ML estimates for known or invented materials (not calculations)

[ML-r2SCAN+rVV10] BaCd₅S₆ [P4/nbm, tetragonal]: elastic stiffness constant C13 = 39 GPa
[ML-r2SCAN] ReHf₁₂Ge₃C₇Se₃ [Cmc2₁, orthorhombic]: elastic stiffness constant C13 = 96 GPa
[ML-r2SCAN] AlInCO [R3̄m, rhombohedral]: elastic stiffness constant C13 = 74 GPa
[ML-r2SCAN+U] VLa₂SnO₆ [P1, triclinic]: elastic stiffness constant C13 = 107 GPa
[ML-r2SCAN] Ba2Sr4Mg18Zn3In3 [R3m]: elastic stiffness constant C13 = 16 GPa
[ML-r2SCAN] La2AgAl [P4/mmm]: elastic stiffness constant C13 = 44 GPa
[ML-r2SCAN+U] H2Ru2O5 [Cm]: elastic stiffness constant C13 = 77 GPa
[ML-r2SCAN] AlFe₂SrSi [P4/nmm, tetragonal]: elastic stiffness constant C13 = 47 GPa
[ML-r2SCAN] RhNbTa₁₄ [I4̄2m, tetragonal]: elastic stiffness constant C13 = 162 GPa
[ML-r2SCAN+rVV10] C₁₆H₁₂BrNO₂ [P1̄, triclinic]: elastic stiffness constant C13 = 10 GPa
[ML-r2SCAN] Tl₃AsO₃ [C2/m, monoclinic]: elastic stiffness constant C13 = 14 GPa
[ML-r2SCAN] Au₁₆Pd₈Fe₇La [Imm2, orthorhombic]: elastic stiffness constant C13 = 122 GPa
[ML-r2SCAN+rVV10 and r2SCAN] Y₂SrTe₄ [I4̄2d, tetragonal]: elastic stiffness constant C13 = 25 GPa
[ML-r2SCAN] ZnSr₃Ca₂ [R3̄m, rhombohedral]: elastic stiffness constant C13 = 9 GPa
[ML-r2SCAN] Al3Cu2NiPtAu2 [P4/mmm]: elastic stiffness constant C13 = 143 GPa
[ML-r2SCAN] In₄AuPtSr₂ [Amm2, orthorhombic]: elastic stiffness constant C13 = 30 GPa